Estimated by a model fitted to DFT

{"formula": "InGaZnO4", "sg": "P2/m", "case": "cobalt–gallium complex (Co_i–Ga_Zn), an ordered alloy", "xc": "ML-predicted HSE06", "Eb (Ga_Zn[+1] + Co_i[+2] -> (Ga_Zn–Co_i)[+3], energy released on pairing) [eV]": -1.06}
{"formula": "alpha-quartz SiO2", "sg": "P3221", "case": "As on Si's site next to Y on Si's site", "xc": "ML-predicted HSE06", "Eb (Fermi level in the middle of the gap, energy released on pairing) [eV]": 1.57}
{"formula": "alpha-Al2O3", "sg": "R-3c", "case": "carbon–titanium complex (C_i–Ti_Al)", "xc": "surrogate HSE06", "Eb (Ti_Al[0] + C_i[0] -> (Ti_Al–C_i)[0], energy released on pairing) [eV]": 1.19}
{"formula": "diamond (C)", "case": "hydrogen–phosphorus complex (H_i–P_C)", "xc": "estimated HSE06", "Eb (neutral pair from neutral constituents, energy released on pairing) [eV]": 2.38}
{"formula": "hexagonal La2O3", "sg": "P-3m1", "case": "P on La's site next to Te on O's site", "xc": "ML-HSE06", "Eb (P_La[+2] + Te_O[+4] -> (P_La–Te_O)[+6], energy released on pairing) [eV]": 0.86}
{"formula": "monoclinic ZrO2", "sg": "P21/c", "case": "oxygen–sodium complex (O_i–Na_i)", "xc": "ML-estimated HSE06", "remark": "shallow levels aren't counted", "(+1/+2) CTL above the VBM [eV]": 0.72}
{"formula": "4H-SiC", "case": "phosphorus–fluorine complex (P_C–F_Si)", "xc": "ML-predicted HSE06", "Eb (F_Si[0] + P_C[+1] -> (F_Si–P_C)[+1], energy released on pairing) [eV]": 1.87}
{"formula": "baddeleyite-type HfO2", "case": "scandium–rhenium complex (Sc_Hf–Re_Hf)", "xc": "surrogate HSE06", "remark": "shallow levels aren't counted", "(-3/-2) CTL below the CBM [eV]": 0.34}
{"formula": "rutile SnO2", "case": "magnesium–carbon complex (Mg_Sn–C_Sn)", "xc": "estimated HSE06", "remark": "shallow levels aren't counted", "(-1/0) CTL below the CBM [eV]": 1.58}
{"formula": "beta-Ga2O3", "sg": "C2/m", "case": "tin–molybdenum complex (Sn_Ga–Mo_Ga)", "xc": "ML-HSE06", "Eb (Mo_Ga[+2] + Sn_Ga[+1] -> (Mo_Ga–Sn_Ga)[+3], energy released on pairing) [eV]": -0.72}
{"formula": "h-BN", "sg": "P63/mmc", "case": "beryllium–tantalum complex (Be_i–Ta_B)", "xc": "ML-estimated HSE06", "Eb (neutral pair from neutral constituents, energy released on pairing) [eV]": 2.39}
{"formula": "wurtzite GaN", "sg": "P63mc", "case": "tellurium–beryllium complex (Te_N–Be_Ga)", "xc": "surrogate HSE06", "Eb (Fermi level in the middle of the gap, energy released on pairing) [eV]": 1.55}
{"formula": "w-AlN", "case": "manganese–carbon complex (Mn_Al–C_N)", "xc": "surrogate HSE06", "remark": "shallow levels aren't counted", "(0/+1) CTL above the VBM [eV]": 1.67}
{"formula": "ordered Hf0.5Zr0.5O2", "sg": "Pc", "case": "lanthanum–indium complex (La_Zr–In_Hf), an ordered alloy", "xc": "ML-HSE06", "remark": "shallow levels aren't counted", "(-2/0) CTL below the CBM [eV]": 4.38}
{"formula": "diamond cubic Si", "sg": "Fd-3m", "case": "interstitial H next to interstitial Mn", "xc": "ML-HSE06", "remark": "shallow levels aren't counted", "(0/+1) CTL above the VBM [eV]": 0.67}
{"formula": "ZnTe", "sg": "F-43m", "case": "fluorine interstitial migration, zinc-blende, charge state +1", "xc": "estimated r²SCAN", "migration barrier [eV]": 0.77}
{"formula": "zinc-blende GaAs", "sg": "F-43m", "case": "W on Ga's site next to Zn on Ga's site", "xc": "ML-estimated HSE06", "Eb (neutral pair from neutral constituents, energy released on pairing) [eV]": 1.34}
{"formula": "HfSiO4", "sg": "I41/amd", "case": "vacancy–tantalum complex (V_O–Ta_Si)", "xc": "surrogate HSE06", "remark": "shallow levels aren't counted", "(+1/+3) CTL above the VBM [eV]": 2.77}
{"formula": "BeO", "sg": "P63mc", "case": "Ta migration by the interstitial mechanism, wurtzite, charge +2", "xc": "estimated HSE06", "migration barrier [eV]": 1.75}
{"formula": "In2O3", "sg": "Ia-3", "case": "Cr migration by the interstitial mechanism, bixbyite, charge +4", "xc": "ML-estimated r²SCAN", "migration barrier [eV]": 1.49}
{"formula": "MgO", "sg": "Fm-3m", "case": "Cd on Mg's site next to interstitial H", "xc": "ML-estimated HSE06", "remark": "shallow levels aren't counted", "(+1/+2) CTL above the VBM [eV]": 0.4}
{"formula": "Si2N2O", "sg": "Cmc21", "case": "hydrogen–gallium complex (H_i–Ga_Si)", "xc": "estimated HSE06", "Eb (Fermi level at the valence band maximum, energy released on pairing) [eV]": 0.46}
{"formula": "zinc-blende ZnS", "case": "nickel–gallium complex (Ni_i–Ga_Zn)", "xc": "ML-predicted HSE06", "remark": "shallow levels aren't counted", "(-1/+1) CTL below the CBM [eV]": 0.39}
{"formula": "Cu2O", "sg": "Pn-3m", "case": "arsenic interstitial migration, cuprite, charge state -1", "xc": "estimated r²SCAN", "migration barrier [eV]": 0.59}
{"formula": "wurtzite ZnO", "case": "carbon–beryllium complex (C_O–Be_Zn)", "xc": "ML-predicted HSE06", "Eb (Be_Zn[0] + C_O[0] -> (Be_Zn–C_O)[0], energy released on pairing) [eV]": 0.13}
{"formula": "beta-Si3N4", "case": "indium–hafnium complex (In_Si–Hf_Si)", "xc": "estimated HSE06", "Eb (Hf_Si[-1] + In_Si[-1] -> (Hf_Si–In_Si)[-2], energy released on pairing) [eV]": -0.48}
{"formula": "alpha-quartz GeO2", "sg": "P3121", "case": "vacancy of Ge next to interstitial Na", "xc": "ML-HSE06", "Eb (V_Ge[-2] + Na_i[+1] -> (V_Ge–Na_i)[-1], energy released on pairing) [eV]": 3.04}
{"formula": "2H-MoS2", "sg": "P63/mmc", "case": "zinc–tellurium complex (Zn_Mo–Te_S)", "xc": "ML-HSE06", "Eb (neutral pair from neutral constituents, energy released on pairing) [eV]": 0.7}